ML-r²SCAN+rVV10 with HSE06 band edges gives tetragonal MnF2 (100)/hexagonal ZnS (10-10) [4H polytype] a valence offset (film less substrate) of -0.56 eV.

ML-r²SCAN+rVV10 gives a cubic FeRh (100)/cubic ZnGa2O4 (100) junction (remark: this method failed a lab check) a work of separation of 2.62 J/m².

ML-r²SCAN gives ZrPd3 on AlGaN2(0001) an interface energy of 1.62 J/m².

ML-r²SCAN gives Al2GaScBi4O12 (space group R-3, #148) an electronic permittivity of 5.72.